ML-r2SCAN+U gives Ta3Mn5Cr3S2O26 in P-31c (at 300 K) an anharmonic phonon line width in % of frequency (heat-capacity-weighted average) of 1.26.
ML-r²SCAN predicts that Fe5Ni2Sb5Rh2 in P63/mmc has a phonon cut-off frequency ν$_{max}$ of 269 cm-1.
ML-r²SCAN gives cubic YCo$_{3}$C in Pm$\bar{3}$m a R(450 nm) of 46.0 %.
ML-r2SCAN+U gives monoclinic Ca$_{3}$Mn$_{2}$O$_{7}$ in Cc (T/K = 300) a percentage contribution of tunneling to thermal conductivity of 21.7.
ML-r2SCAN+rVV10 gives orthorhombic PbBr$_{2}$(100) on top of cubic Ge(100), lattice match 2 an interfacial dipole shift of 0.72 eV.
ML-r2SCAN+rVV10 gives triclinic Rb$_{2}$AsCl$_{3}$F$_{2}$ in P$\bar{1}$ an elastic anisotropy (universal index) of 1.37.
ML-r²SCAN predicts that Y4Sb2AsP in P2/m has a speed of sound (longitudinal) of 5.04 km s⁻¹.
ML-r2SCAN+rVV10 predicts that tetragonal CsSn$_{2}$BSe$_{16}$ in I4/mmm has a highest zone-centre LO frequency of 571 cm-1.
ML-r2SCAN shifted to the HSE06 gap predicts that monoclinic Cd$_{2}$Nb$_{2}$O$_{7}$ in C2/m has an optical anisotropy Δn in the long-wavelength limit of 0.064.
ML-r²SCAN predicts that orthorhombic Ti$_{2}$W$_{3}$B$_{6}$ in Cmmm has an imaginary dielectric function ε$_{2}$ (interband only) at 0.75 eV of 57.
ML-r²SCAN predicts that Sc12Al5Fe4Co in P6/mmm has a volume-normalised absorption cross-section of a small spherical particle in water over 700–1350 nm of 5.10 μm²/μm³.
ML-r²SCAN gives monoclinic Cd$_{4}$AsCl$_{5}$ in C2/m a F$_{vib}$ including zero-point energy at 100 K of 15.1 meV per atom.
ML-HSE predicts that rhombohedral ZnIn$_{4}$As$_{4}$Se in R3m has a refractive index of 3.21.
ML-r²SCAN predicts that trigonal RbNa$_{2}$Y$_{3}$F$_{12}$ in P$\bar{3}$ has a lateral contraction ratio ν of 0.284.
ML-r²SCAN predicts that a neutral vacancy on the Ru sublattice (VRu) in monoclinic Y$_{3}$RuGa$_{3}$ in C2/m (ruthenium-rich environment) has a defect formation energy without geometry optimisation of 1.84 eV.
ML-r²SCAN gives tetragonal Al$_{2}$WO$_{6}$ in P4$_{2}$/mnm (T/K = 300) a 90% quantile of the κ$_{L}$-weighted phonon frequency distribution of 267 cm-1.